Estimates, from a fitted model

# ML-estimated fundamental gap [electron volts]; ML-estimated Young's modulus [GPa]; ML-estimated bulk modulus K [GPa]; ML-estimated high-frequency dielectric constant
LiLuS2 = 3.70 86 54 5.1
Sr2NbCoO6 (P2_1/c) = 1.75 227 162 5.1
Cu6H15C6O5Cl = 3.42 32.2 22.0 3.15
Cd2GeSiAs4 = 1.07 80 71 12.0
SrY2ZnS5 = 2.72 87 67 5.8
Ba3Ni5In2S0.66O10.34 = 1.70 115 98 4.47
Li10BrO3 = 5.21 79 46.8 3.11
CsCaCu2S6 = 1.52 44.1 33.6 5.6
Cs0.4Rb0.6SnI3 = 1.45 18.4 13.0 6.0
SrMgSnS4 = 2.64 52 39.6 4.69
Nd0.1Ga0.9FeO3 = 2.22 225 206 4.98
Na3Sc2B3Se0.18O8.82 = 4.86 111 86 2.91
AsO41W24 = 0.84 216 233 7.9
Cu2CdGeS2.41Se1.59 = 1.73 69 71 7.5
CoAs2S0.06O5.94 = 2.98 191 156 3.75
Cs4Zr0.15Hf2.85Se14 = 1.85 25.7 19.4 5.6
Mn0.16TePb0.84 = 0.45 52 37.6 21.6
Al0.75Mn0.25N = 3.13 266 190 5.1
BaHgGeTe4 = 1.20 30.6 23.0 8.6
LuCd6In3Se8S4 = 2.00 42.4 40.8 5.9
Sr2YInS4.94O0.06 = 3.01 69 55 5.2
Hg0.9Zn0.1Se = 0.51 40.9 55 10.8
Ba2Gd2ZnO6 = 4.82 142 112 4.26
Sm2MgPtO6 = 2.56 194 172 4.67
KMoSeO6 = 3.24 49.2 34.0 3.55
Cr0.2Bi1.8Te2Se = 0.21 47.6 39.7 25.1
Sr0.95Ca0.05In2O4 = 3.78 171 150 4.04
BeMoAs2 = 0.75 189 124 15.1
Mn0.25Zn0.75Te (Cmme) = 2.15 50.0 42.6 7.3
Cs2Sn0.85In0.15Br5.91 = 2.69 14.4 10.8 3.22
Cs7TaSb4 = 1.18 14.4 13.3 6.4
Cr2AgGaO8 = 1.77 70 63 5.1